Estimated by a model fitted to DFT

Crystal & Space group & System & Method & Remark & Result \\
\hline
diamond (carbon) & - & substitutional vanadium next to substitutional S & estimated hybrid DFT (HSE06) & shallow levels aren't counted & transition level ε(+1/0) measured from the VBM 3.91 eV \\
monoclinic zirconia & P2$_{1}$/c & Hf substituting for Zr next to Be substituting for Zr ($\mathrm{Hf_{Zr}}$–$\mathrm{Be_{Zr}}$) & ML-hybrid DFT (HSE06) & shallow levels aren't counted & transition level ε(+1/0) measured from the VBM 0.77 eV \\
HfO2 & P21/c & Ag migration by the interstitial mechanism, monoclinic, charge 0 & ML-hybrid DFT (HSE06) & - & migration barrier 2.07 eV \\
zinc blende ZnS & - & Re interstitial migration, q = +3 & ML-predicted DFT (r2SCAN) & - & migration barrier 1.33 eV \\
2H-molybdenum disulfide & P6$_{3}$/mmc & N substituting for S next to Li substituting for Mo ($\mathrm{N_{S}}$–$\mathrm{Li_{Mo}}$) & ML-estimated hybrid DFT (HSE06) & shallow levels aren't counted & transition level ε(−1/−2) measured down from the CBM 0.68 eV \\
InGaZnO4 & P2/m & Fe on Zn's site next to W on Zn's site, an ordered alloy & ML-predicted hybrid DFT (HSE06) & shallow levels aren't counted & transition level ε(+2/+1) measured down from the CBM 0.31 eV \\
corundum alumina & - & Cr interstitial migration, q = 0 & estimated hybrid DFT (HSE06) & - & migration barrier 3.15 eV \\
zircon-type ZrSiO$_{4}$ & - & Sb interstitial migration, q = +3 & estimated DFT (r2SCAN) & - & migration barrier 1.41 eV \\
hafnon (hafnium silicate) & - & In substituting for Si next to Cu substituting for Hf ($\mathrm{In_{Si}}$–$\mathrm{Cu_{Hf}}$) & ML-hybrid DFT (HSE06) & - & pair binding energy (isolated defects minus complex) for ($\mathrm{Cu_{Hf}}$-$\mathrm{In_{Si}}$) (q = +1) from $\mathrm{Cu_{Hf}}$ (q = +1) + $\mathrm{In_{Si}}$ (q = 0) 1.11 eV \\
4H-silicon carbide & P6$_{3}$mc & O substituting for C next to Ga substituting for C ($\mathrm{O_{C}}$–$\mathrm{Ga_{C}}$) & surrogate hybrid DFT (HSE06) & - & pair binding energy (isolated defects minus complex) for neutral defects 2.32 eV \\
gallium nitride & - & Sr substituting for Ga next to antisite N on the Ga sublattice ($\mathrm{Sr_{Ga}}$–$\mathrm{N_{Ga}}$) & ML-hybrid DFT (HSE06) & - & pair binding energy (isolated defects minus complex) for ($\mathrm{N_{Ga}}$-$\mathrm{Sr_{Ga}}$) (q = -1) from $\mathrm{N_{Ga}}$ (q = 0) + $\mathrm{Sr_{Ga}}$ (q = -1) 1.1 eV \\
gallium phosphide & - & S interstitial migration, q = 0 & ML-estimated DFT (r2SCAN) & - & migration barrier 1.01 eV \\
h-boron nitride & P6$_{3}$/mmc & Ti substituting for B next to P substituting for B ($\mathrm{Ti_{B}}$–$\mathrm{P_{B}}$) & estimated hybrid DFT (HSE06) & - & pair binding energy (isolated defects minus complex) for ($\mathrm{P_{B}}$-$\mathrm{Ti_{B}}$) (q = -1) from $\mathrm{P_{B}}$ (q = 0) + $\mathrm{Ti_{B}}$ (q = -1) 1.3 eV \\
zinc blende Si$_{0.5}$Ge$_{0.5}$ & F$\bar{4}$3m & interstitial Si next to Ba substituting for Si ($\mathrm{Si_{i}}$–$\mathrm{Ba_{Si}}$), alloy in an ordered configuration & surrogate hybrid DFT (HSE06) & - & pair binding energy (isolated defects minus complex) for neutral defects 1.65 eV \\
bixbyite indium oxide & - & Mg substituting for In next to Be substituting for In ($\mathrm{Mg_{In}}$–$\mathrm{Be_{In}}$) & ML-estimated hybrid DFT (HSE06) & shallow levels aren't counted & transition level ε(+2/+1) measured from the VBM 0.27 eV \\
germanium & - & interstitial Li atom next to substitutional Pd ($\mathrm{Li_{i}}$–$\mathrm{Pd_{Ge}}$) & estimated hybrid DFT (HSE06) & - & pair binding energy (isolated defects minus complex) for Fermi level at the conduction band minimum 0.77 eV \\
rutile SnO2 & P42/mnm & Y on Sn's site next to interstitial Co & ML-predicted hybrid DFT (HSE06) & shallow levels aren't counted & transition level ε(+1/0) measured from the VBM 2.54 eV \\
silicon & - & interstitial Na atom next to substitutional S ($\mathrm{Na_{i}}$–$\mathrm{S_{Si}}$) & surrogate hybrid DFT (HSE06) & - & pair binding energy (isolated defects minus complex) for ($\mathrm{S_{Si}}$-$\mathrm{Na_{i}}$) (q = 0) from $\mathrm{S_{Si}}$ (q = 0) + $\mathrm{Na_{i}}$ (q = +1) + e⁻ 0.78 eV \\
β-Ga2O3 & C2/m & Ti on Ga's site next to interstitial Li & ML-hybrid DFT (HSE06) & - & pair binding energy (isolated defects minus complex) for neutral defects 0.03 eV \\
aluminum nitride & - & Mn substituting for Al next to Ba substituting for Al ($\mathrm{Mn_{Al}}$–$\mathrm{Ba_{Al}}$) & ML-hybrid DFT (HSE06) & - & pair binding energy (isolated defects minus complex) for ($\mathrm{Ba_{Al}}$-$\mathrm{Mn_{Al}}$) (q = +2) from $\mathrm{Ba_{Al}}$ (q = +1) + $\mathrm{Mn_{Al}}$ (q = +1) 0.59 eV \\
indium phosphide & - & O substituting for P next to Ca substituting for In ($\mathrm{O_{P}}$–$\mathrm{Ca_{In}}$) & ML-hybrid DFT (HSE06) & - & pair binding energy (isolated defects minus complex) for ($\mathrm{Ca_{In}}$-$\mathrm{O_{P}}$) (q = 0) from $\mathrm{Ca_{In}}$ (q = -1) + $\mathrm{O_{P}}$ (q = +1) 1.19 eV \\
sinoite (disilicon dinitride oxide) & - & Ge substituting for Si next to C substituting for N ($\mathrm{Ge_{Si}}$–$\mathrm{C_{N}}$) & estimated hybrid DFT (HSE06) & - & pair binding energy (isolated defects minus complex) for neutral defects 0.19 eV \\
2H-WSe2 & P63/mmc & S on Se's site next to interstitial Mn & estimated hybrid DFT (HSE06) & shallow levels aren't counted & transition level ε(+2/+1) measured from the VBM 0.78 eV \\
rutile GeO2 & P42/mnm & C on O's site next to Mn on Ge's site & ML-estimated hybrid DFT (HSE06) & - & pair binding energy (isolated defects minus complex) for ($\mathrm{C_{O}}$-$\mathrm{Mn_{Ge}}$) (q = -1) from $\mathrm{C_{O}}$ (q = -1) + $\mathrm{Mn_{Ge}}$ (q = 0) 0.63 eV \\
cuprite cuprous oxide & - & Fe interstitial migration, q = 0 & ML-estimated DFT (r2SCAN) & - & migration barrier 0.51 eV \\
gallium antimonide & - & vacancy-mediated Sn diffusion on the Ga sublattice, q = -1 & estimated DFT (r2SCAN) & - & migration barrier 1.73 eV \\
gallium arsenide & - & Te substituting for As next to Ge substituting for Ga ($\mathrm{Te_{As}}$–$\mathrm{Ge_{Ga}}$) & ML-estimated hybrid DFT (HSE06) & - & pair binding energy (isolated defects minus complex) for ($\mathrm{Ge_{Ga}}$-$\mathrm{Te_{As}}$) (q = 0) from $\mathrm{Ge_{Ga}}$ (q = +1) + $\mathrm{Te_{As}}$ (q = +1) + 2 e⁻ -0.1 eV \\
wurtzite beryllium oxide & - & interstitial Na atom next to Ga substituting for Be ($\mathrm{Na_{i}}$–$\mathrm{Ga_{Be}}$) & ML-predicted hybrid DFT (HSE06) & shallow levels aren't counted & transition level ε(0/−2) measured down from the CBM 1.59 eV \\
zinc selenide & - & Sb interstitial migration, q = +2 & surrogate hybrid DFT (HSE06) & - & migration barrier 1.08 eV \\
hexagonal lanthanum oxide & - & interstitial Cr atom next to Mg substituting for La ($\mathrm{Cr_{i}}$–$\mathrm{Mg_{La}}$) & estimated hybrid DFT (HSE06) & shallow levels aren't counted & transition level ε(+1/0) measured from the VBM 3.14 eV \\
beta-silicon nitride & - & Zn substituting for Si next to Mg substituting for Si ($\mathrm{Zn_{Si}}$–$\mathrm{Mg_{Si}}$) & ML-estimated hybrid DFT (HSE06) & shallow levels aren't counted & transition level ε(0/−1) measured from the VBM 0.82 eV \\
2H-tungsten disulfide & P6$_{3}$/mmc & interstitial C atom next to B substituting for W ($\mathrm{C_{i}}$–$\mathrm{B_{W}}$) & ML-hybrid DFT (HSE06) & shallow levels aren't counted & transition level ε(+1/−1) measured from the VBM 0.14 eV \\